Within ML-r²SCAN+rVV10, monolayer HfSe2 on Cr(100) is found to have a work per unit area to rigidly separate the interface of 2.44 J/m2. Within ML-r²SCAN+rVV10, 1L-BiOBr in contact with 1T-TaSe2 is found to have a work per unit area to rigidly separate the interface of 0.23 J/m2. Within ML-r²SCAN+rVV10, 1L-GaTe in contact with NiTe2 is found to have a work per unit area to rigidly separate the interface of 0.25 J/m2. Within ML-r²SCAN+rVV10, 1L-SnO in contact with Td-MoTe2 is found to have a work per unit area to rigidly separate the interface of 0.20 J/m2. 1L-HfSe2 in contact with NbSe2 was studied in ML-r²SCAN+rVV10, where its work per unit area to rigidly separate the interface equals 0.26 J/m2. Within ML-r²SCAN+rVV10, 1L-PtS2 in contact with Mo(100) is found to have a work per unit area to rigidly separate the interface of 4.59 J/m2. monolayer WSe2 on PtTe was studied in ML-r²SCAN+rVV10, where its work per unit area to rigidly separate the interface equals 0.33 J/m2. monolayer PdS2 on NbS2 was studied in ML-r²SCAN+rVV10, where its work per unit area to rigidly separate the interface equals 0.31 J/m2. 1L-MoSSe (S side down) in contact with Ti(0001) was studied in ML-r²SCAN+rVV10, where its work per unit area to rigidly separate the interface equals 3.07 J/m2. Within ML-r²SCAN+rVV10, 1L-GeS in contact with NiSi2(111) is found to have a work per unit area to rigidly separate the interface of 1.08 J/m2. Within ML-r²SCAN+rVV10, monolayer ZrS2 on Hf(0001) is found to have a work per unit area to rigidly separate the interface of 3.24 J/m2. Within ML-r²SCAN+rVV10, 1L-Bi2Te3 in contact with Pt3Sn(111) is found to have a work per unit area to rigidly separate the interface of 1.13 J/m2.